Surrogate-model predictions

Within surrogate HSE06 hybrid DFT, the C(N)-Ca(Si) associate in β-Si3N4 (P6_3/m) is found to have an E_bind for C(N)^0 + Ca(Si)^- -> (C(N)-Ca(Si))^- (energy released on pairing) of 1.2 eV.
Within ML-HSE06 hybrid DFT, the Sc(Ce)-Sn(Ce) associate in fluorite CeO2 is found to have an E_bind for Sc(Ce)^- + Sn(Ce)^0 -> (Sc(Ce)-Sn(Ce))^- (energy released on pairing) of 0.24 eV.
The Ga(Al)-P(O) associate in corundum (Al2O3) was studied in ML-predicted HSE06 hybrid DFT (remark: shallow levels aren't counted), where its (3+/2+) charge transition level above the VBM equals 1.97 eV.
Within ML-predicted HSE06 hybrid DFT, the Al(Ga)-P(O) associate in ZnGaInO4 (P2/m) (chemically ordered alloy) (remark: shallow levels aren't counted) is found to have a (0/-) charge transition level above the VBM of 2.13 eV.
The Na(Ge)-Cu(i) associate in alpha-quartz GeO2 was studied in surrogate HSE06 hybrid DFT, where its E_bind for Na(Ge)^0 + Cu(i)^+ -> (Na(Ge)-Cu(i))^+ (energy released on pairing) equals 2.53 eV.
B on Si's site next to Zr on Si's site in 4H-SiC (P63mc) was studied in surrogate HSE06 hybrid DFT, where its E_bind for B(Si)^- + Zr(Si)^0 -> (B(Si)-Zr(Si))^- (energy released on pairing) equals 0.23 eV.
Within ML-predicted HSE06 hybrid DFT, the K(Ga)-P(Ga) associate in zincblende GaP (F-43m) (remark: shallow levels aren't counted) is found to have a (+/0) charge transition level above the VBM of 0.4 eV.
Within ML-r2SCAN meta-GGA, diffusion of interstitial cobalt in zincblende ZnSe (F-43m) (q = +2) is found to have a migration barrier of 0.43 eV.
Within ML-estimated r2SCAN meta-GGA, Si migration by the interstitial mechanism in ZnS (F-43m) (zinc-blende, charge 0) is found to have a migration barrier of 0.77 eV.
Within ML-estimated HSE06 hybrid DFT, the Al(Zr)-Mn(Zr) associate in monoclinic ZrO2 (remark: shallow levels aren't counted) is found to have a (2+/+) charge transition level above the VBM of 0.51 eV.
Within ML-r2SCAN meta-GGA, vanadium migration by the interstitial mechanism in Y3Al5O12 (Ia-3d) (garnet, charge +3) is found to have a migration barrier of 1.14 eV.
Within surrogate HSE06 hybrid DFT, the Mo(Ga)-Cu(i) associate in β-Ga2O3 (C2/m) is found to have an E_bind for Mo(Ga)^0 + Cu(i)^- -> (Mo(Ga)-Cu(i))^- (energy released on pairing) of 0.47 eV.
The Ge(Si)-Re(Si) associate in alpha-quartz SiO2 was studied in ML-estimated HSE06 hybrid DFT, where its E_bind for Ge(Si)^0 + Re(Si)^3+ -> (Ge(Si)-Re(Si))^3+ (energy released on pairing) equals -0.29 eV.
The Na(In)-V(O) associate in bixbyite In2O3 (Ia-3) was studied in surrogate HSE06 hybrid DFT (remark: shallow levels aren't counted), where its (+/0) charge transition level above the VBM equals 0.46 eV.
Within ML-HSE06 hybrid DFT, interstitial Li next to interstitial O in HfO2 (Pca21) is found to have an E_bind for Li(i)^+ + O(i)^2- -> (Li(i)-O(i))^- (energy released on pairing) of 0.77 eV.
The Fe(Ga)-Zn(Ga) associate in cubic GaAs was studied in estimated HSE06 hybrid DFT (remark: shallow levels aren't counted), where its (0/-) charge transition level above the VBM equals 0.16 eV.
Within ML-predicted HSE06 hybrid DFT, the F(N)-N(i) associate in h-BN (P6_3/mmc) is found to have an E_bind for F(N)^2+ + N(i)^- -> (F(N)-N(i))^+ (energy released on pairing) of 5.85 eV.
Within ML-predicted r2SCAN meta-GGA, migration of the Mn(W)–V(W) pair in bcc W (Im-3m) is found to have a migration barrier of 1.94 eV.
O migration by the interstitial mechanism in GaN (P63mc) (wurtzite, charge -2) was studied in surrogate HSE06 hybrid DFT, where its migration barrier equals 1.76 eV.
Within ML-estimated HSE06 hybrid DFT, the Sn(Mg)-Zn(Mg) associate in periclase (MgO) is found to have an E_bind for Sn(Mg)^2+ + Zn(Mg)^+ -> (Sn(Mg)-Zn(Mg))^3+ (energy released on pairing) of -0.69 eV.
Sn on Si's site next to interstitial vanadium (V, which isn't a vacancy) in diamond cubic Si (Fd-3m) was studied in ML-estimated HSE06 hybrid DFT, where its E_bind for EF at the VBM (energy released on pairing) equals 0.13 eV.
Within surrogate r2SCAN meta-GGA, diffusion of interstitial tantalum in diamond-cubic Ge (Fd-3m) (q = +1) is found to have a migration barrier of 1.57 eV.
Within estimated HSE06 hybrid DFT, the La(Al)-Be(i) associate in 2H-AlN is found to have an E_bind for La(Al)^0 + Be(i)^2+ -> (La(Al)-Be(i))^2+ (energy released on pairing) of 0.63 eV.
The Al(Y)-K(i) associate in C-type Y2O3 was studied in surrogate HSE06 hybrid DFT (remark: shallow levels aren't counted), where its (0/-) charge transition level above the VBM equals 5.44 eV.